Estimates, from a fitted model

ML-estimated band gap [electron volts]:
Dy$_2$H$_2$CO$_2$ = 2.93
RbSn$_4$Hg$_3$As$_7$ = 0.48
Na$_4$BaMo$_3$O$_{12}$ = 4.03
Na3B5H2O10 (P41212) = 6.16
Dy$_4$Te$_3$S$_{3.8}$Se$_{0.2}$ = 1.32
SbTlS$_3$ = 1.66
Y2Mn2In4Ni2S15 = 1.05
K$_3$Tl$_4$In$_3$Ge$_3$S$_{14}$ = 2.58
Sn$_{0.75}$Pb$_{0.25}$Te = 0.06
Pb$_{0.96}$Sr$_{0.04}$Te = 0.37
ordered AuBr₀.₅I₀.₅O = 1.61
Pb0.9Sn0.1S (Fm-3m) = 0.38
Ag$_{0.05}$PbTe$_{0.95}$ = 0.31
Er$_4$Ti(SO)$_4$ = 0.97
FeMnW3O8 = 1.23
NaY$_2$TaO$_6$ (P2$_1$/c) = 4.67